Surrogate-model predictions

α-quartz SiO2, mobile interstitial Sb, q = 0 by ML-predicted HSE06 -> energy barrier for diffusion (excluding formation) 0.67 eV
β-Ga2O3 (C2/m), C_Ga-O_Ga complex by ML-estimated HSE06 (remark: shallow levels aren't counted) -> ε(+3/+2) above the valence band maximum 0.86 eV
o-HfO2 (Pca21), La on Hf's site next to Sn on Hf's site by ML-estimated HSE06 -> binding energy, neutral complex from neutral partners 0.25 eV
diamond, magnesium in place of one carbon atom next to interstitial copper by ML-estimated HSE06 (remark: shallow levels aren't counted) -> energy of the 0/-1 transition above the valence band top 2.34 eV
SiGe, ordered as zinc blende (the real alloy is random), B_Si-C_i pair by ML-estimated HSE06 -> binding energy of the -1 complex 0.77 eV
hexagonal La2O3 (P-3m1), Ti_La-C_i pair by surrogate HSE06 (remark: shallow levels aren't counted) -> E(-1/-2) − E_VBM 4.32 eV
zinc-blende GaAs, complex of P replacing an As atom and W substituting for Ga by ML-predicted HSE06 -> binding energy for P_As(0) + W_Ga(0) → P_As–W_Ga(0) 0.24 eV
Si2N2O (Cmc21), one Re atom in place of a host Si atom adjacent to the Li_Si substitutional defect by ML-HSE06 (remark: shallow levels aren't counted) -> E_C − ε(-3/-4) 0.03 eV
h-BN (P63/mmc), C_N substitutional defect in the first coordination shell of a single Ba atom replacing B by ML-HSE06 -> energy released by the reaction Ba_B(-1) + C_N(-1) → Ba_B–C_N(-2) -1.21 eV
zinc-blende GaP (F-43m), extra C atom between lattice sites adjacent to W on the Ga sublattice by ML-HSE06 -> binding energy of the -1 complex 1.82 eV
zinc-blende GaSb (F-43m), vacancy left by a missing Sb atom in the first coordination shell of the Li_i defect by estimated HSE06 (remark: shallow levels aren't counted) -> CBM-referenced depth of ε(-1/-2) 0.07 eV
InGaZnO4 (P2/m), Ag_In-V_In complex, an ordered alloy by ML-estimated HSE06 (remark: shallow levels aren't counted) -> position of the -4/-5 level above the VBM 2.56 eV
SnO2 (P42/mnm), Br migration by the interstitial mechanism, rutile, charge -1 by ML-predicted r2SCAN -> migration barrier 0.32 eV
theta-Al2O3 (C2/m), In occupying one Al site with the Cu interstitial as its nearest neighbour by ML-estimated HSE06 -> binding energy (positive if they attract) (In_Al(0) + Cu_i(+3) → In_Al–Cu_i(+3)) -0.01 eV
argutite (GeO2), interstitial vanadium atom complexed with Si on the Ge site by ML-predicted HSE06 -> complex binding energy (Fermi energy at mid-gap, positive = bound) 0.31 eV
wurtzite AlN, one Ni atom in an interstitial position in the first coordination shell of Zn on the Al sublattice by ML-predicted HSE06 -> pair binding energy at total charge -1 0.33 eV
4H-SiC (P63mc), first-neighbour pair formed by substitutional F on the C site and the F-on-C substitution by ML-predicted HSE06 -> binding energy (positive if they attract) (F_C(+1) + F_C(+3) → F_C–F_C(+4)) 0.11 eV
ZnTe, H atom at an interstitial site [+1], zinc-blende by ML-estimated r2SCAN -> long-range migration barrier 0.46 eV
zincite (ZnO), Ba on the Zn sublattice directly beside F on the O sublattice by ML-estimated HSE06 -> binding energy (positive if they attract) (Ba_Zn(0) + F_O(+1) → Ba_Zn–F_O(+1)) 0.37 eV
bixbyite In2O3, Ca-on-In substitution in the first coordination shell of the Si-on-In substitution by surrogate HSE06 -> binding energy for E_F pinned at the conduction band's bottom 0.67 eV
silicon-I, substitutional Se next to a vanadium interstitial by ML-HSE06 -> association energy (energy cost of separating the pair) for Se(Si)^{+1} + vanadium(i)^{+1} -> (Se(Si)–vanadium(i))^{+2} 0.45 eV
α-GaN, C on N's site next to Sr on Ga's site by ML-HSE06 -> Fermi-level-dependent binding energy at mid-gap -0.35 eV
MgO (Fm-3m), Ti_Mg substitutional defect next to Ti at a site normally held by Mg by ML-estimated HSE06 -> binding energy, neutral complex from neutral partners 0.35 eV
β-Si3N4, La_Si-Zn_Si complex by estimated HSE06 -> binding energy (positive if they attract) (La_Si(0) + Zn_Si(-1) → La_Si–Zn_Si(-1)) 0.83 eV
HfSiO4 (I41/amd), first-neighbour pair formed by a single Sc atom replacing Si and substitutional W on the Hf site by estimated HSE06 -> association energy for Sc_Si(-1) + W_Hf(-1) → Sc_Si–W_Hf(-2) 0.01 eV
monoclinic ZrO2, one K atom in an interstitial position directly beside N on the O sublattice by ML-HSE06 -> binding energy (positive if they attract) (N_O(-1) + K_i(+1) → N_O–K_i(0)) 0.36 eV
bixbyite Sc2O3, interstitial Nb atom carrying total charge +1 by ML-estimated HSE06 -> diffusion barrier 2.12 eV
zircon-type ZrSiO4, B on Si's site next to Ba on Si's site by ML-HSE06 (remark: shallow levels aren't counted) -> thermodynamic charge transition level (-1/-2) from the valence band 2.7 eV
anatase TiO2 (I41/amd), complex of substitutional Ge on the Ti sublattice and Ti substituting for O by ML-HSE06 -> binding energy (positive if they attract) (Ge_Ti(0) + Ti_O(+6) → Ge_Ti–Ti_O(+6)) 0.55 eV
2H-MoS2 (P63/mmc), Ga atom occupying a Mo site paired with a Fe_i interstitial by ML-predicted HSE06 -> binding energy (positive if they attract) (Ga_Mo(-1) + Fe_i(+2) → Ga_Mo–Fe_i(+1)) 1.42 eV
HfZrO4 (Pc), Mn interstitial next to the O monovacancy, an ordered alloy by ML-estimated HSE06 (remark: shallow levels aren't counted) -> transition level above valence band (+6/+5) 1.22 eV